Output of a DFT surrogate for known or invented materials (not simulated directly).

With ML-GGA-PBEsol, we obtain for Al16Ga9Mg3Zn7 [#146] an elastic shear modulus of 22.6 GPa.
With ML-r²SCAN, we obtain for BaNiO12Ra3V3 [#160] an elastic shear modulus of 43.7 GPa.
Calculations on AlGaZn [#62] with ML-r²SCAN yield an elastic shear modulus of 17.8 GPa.
Calculations on F5GaK2 [#63] with ML-r²SCAN yield an elastic shear modulus of 15.6 GPa.
Calculations on Al6AuNiY2 [#99] with ML-r²SCAN yield an elastic shear modulus of 52 GPa.
With ML-r²SCAN, we obtain for InIrNd [#189] an elastic shear modulus of 34.9 GPa.
Calculations on LiLuSb2 [P4/nmm] with ML-r²SCAN yield an elastic shear modulus of 29.0 GPa.
Calculations on Ag3Au3Pt2 [#8] with ML-r²SCAN yield an elastic shear modulus of 39.2 GPa.